Estimates, from a fitted model

# ML-estimated compression modulus [GPa]; ML-estimated shear modulus [GPa]; ML-estimated Young's modulus [gigapascals]; ML-estimated volume per atom [Å³/atom]; ML-estimated Debye temperature [K]
TbSb₁₂Ru₄ = 102 52 130 23.2 262
CaSiMoO₆ = 99 50 130 12.09 491
YbCr4In = 103 54 130 16.47 328
CrRuCu = 187 89 230 12.89 428
NaAg₃(IrO₃)₂ = 121 30.1 80 13.10 245
Cs₂BeO₂ = 34.2 12.6 34 21.5 190
InHgGeP3 = 77 35.7 90 22.9 281
Sr2ZnCo2Se2O2 = 71 36.9 100 17.04 251
Pt₄Sb₆.₈Ge₅.₂ = 122 53 130 22.6 273
CeCr2Ga10 = 87 51 130 17.24 297
Ti₀.₆₁Zr₀.₃₉ = 96 36.7 100 19.86 308
PrGeAu₄ = 113 26.6 76 19.46 170
LiYbI₄ = 15.7 8.3 22 36.4 121
Zn0.5Sr0.5Se = 48.4 25.0 64 25.8 246
NiRh2InGe (P4/mmm) = 166 62 170 14.64 300
Fe₀.₉Ni₀.₁ = 146 68 180 11.92 421